Surrogate-model predictions

{"compound": "ScB12(100)/NdCd(100) interface", "method": "estimated r²SCAN+rVV10", "work of separation [J/m²]": 4.17}
{"compound": "MoP(10-10)/WSi2(001) interface", "method": "estimated r²SCAN+rVV10", "work of separation [J/m²]": 3.22}
{"compound": "Fm-3m Rh(100) on P63/mcm Sc5Si3(0001)", "method": "estimated r²SCAN+rVV10", "work of separation [J/m²]": 4.89}
{"compound": "I4/m Zr5Te4(100) on Pm-3m ThTe(110)", "method": "estimated r²SCAN+rVV10", "work of separation [J/m²]": 0.88}
{"compound": "BaAu2P4(001)/Cu3TaSe4(110) interface", "method": "estimated r²SCAN+rVV10", "work of separation [J/m²]": 0.91}
{"compound": "P-6m2 TaN(10-11) on P21/c MoO2(100)", "method": "estimated r²SCAN+rVV10", "work of separation [J/m²]": 3.36}
{"compound": "Ni3B(010)/Al(110) interface", "method": "estimated r²SCAN+rVV10", "work of separation [J/m²]": 4.68}
{"compound": "CdSnP2(110)/YPtSb(110) interface", "method": "estimated r²SCAN+rVV10", "work of separation [J/m²]": 1.42}
{"compound": "Zr3Te(110)/ZrN(100) interface", "method": "estimated r²SCAN+rVV10", "work of separation [J/m²]": 2.88}
{"compound": "MnTe(0001)/BaS3(101) interface", "method": "estimated r²SCAN+rVV10", "work of separation [J/m²]": 0.73}
{"compound": "MoO3(100)/BaMg2P2(0001) interface", "method": "estimated r²SCAN+rVV10", "work of separation [J/m²]": 1.05}
{"compound": "hexagonal Co(0001)/tetragonal PbTiO3(100) interface", "method": "estimated r²SCAN+rVV10", "remark": "this method failed a lab check: work of separation", "work of separation [J/m²]": 1.52}
{"compound": "Nb4AlC3(0001)/ZrSi2(010) interface", "method": "estimated r²SCAN+rVV10", "work of separation [J/m²]": 5.13}
{"compound": "Pnma NiGe(101) on P42/mnm ZnF2(110)", "method": "estimated r²SCAN+rVV10", "remark": "this method failed a lab check: work of separation", "work of separation [J/m²]": 0.55}
{"compound": "P6/mmm VB2(10-11) on Pnma Ru4Si3(001)", "method": "estimated r²SCAN+rVV10", "work of separation [J/m²]": 3.49}
{"compound": "Pm-3m ThTe(111) on Pm-3m TbHg(110)", "method": "estimated r²SCAN+rVV10", "work of separation [J/m²]": 2.02}
{"compound": "PaAs(100)/VRh3(110) interface", "method": "estimated r²SCAN+rVV10", "work of separation [J/m²]": 3.99}
{"compound": "CuAu3(110)/Li2AgSb(110) interface", "method": "estimated r²SCAN+rVV10", "remark": "this method failed a lab check: work of separation", "work of separation [J/m²]": 1.78}
{"compound": "NbP(101)/CuInO2(11-20) interface", "method": "estimated r²SCAN+rVV10", "remark": "this method failed a lab check: work of separation", "work of separation [J/m²]": 2.12}
{"compound": "Pm-3m HoTl(111) on Fddd TiGe2(010)", "method": "estimated r²SCAN+rVV10", "work of separation [J/m²]": 2.61}
{"compound": "CuAu(101)/Ru2B3(10-12) interface", "method": "estimated r²SCAN+rVV10", "work of separation [J/m²]": 3.32}
{"compound": "YB2(11-20)/Sn2S3(001) interface", "method": "estimated r²SCAN+rVV10", "remark": "this method failed a lab check: work of separation", "work of separation [J/m²]": 1.83}
{"compound": "R-3m Pt3Te4(0001) on Pn-3m Cu2O(111)", "method": "estimated r²SCAN+rVV10", "remark": "this method failed a lab check: work of separation", "work of separation [J/m²]": 0.89}
{"compound": "Fd-3m HfMo2(111) on R-3m CdCl2(0001)", "method": "estimated r²SCAN+rVV10", "remark": "this method failed a lab check: work of separation", "work of separation [J/m²]": 1.19}
{"compound": "WO3(001)/CuCl(100) interface", "method": "estimated r²SCAN+rVV10", "work of separation [J/m²]": 0.86}
{"compound": "Cu2SnTe3(010)/CoPt(100) interface", "method": "estimated r²SCAN+rVV10", "work of separation [J/m²]": 2.17}
{"compound": "Nb3Ge(100)/Ca4As2O(001) interface", "method": "estimated r²SCAN+rVV10", "remark": "this method failed a lab check: work of separation", "work of separation [J/m²]": 1.59}
{"compound": "Ti2InN(0001)/NbTe4(111) interface", "method": "estimated r²SCAN+rVV10", "work of separation [J/m²]": 2.88}
{"compound": "CoSn2(100)/ScPd3(111) interface", "method": "estimated r²SCAN+rVV10", "work of separation [J/m²]": 2.37}
{"compound": "In(001)/RbCaF3(100) interface", "method": "estimated r²SCAN+rVV10", "remark": "this method failed a lab check: work of separation", "work of separation [J/m²]": 0.3}
{"compound": "Cu3Au(110)/LaRh2(110) interface", "method": "estimated r²SCAN+rVV10", "work of separation [J/m²]": 3.55}
{"compound": "Si2CN4(100)/RuAl2(111) interface", "method": "estimated r²SCAN+rVV10", "work of separation [J/m²]": 1.89}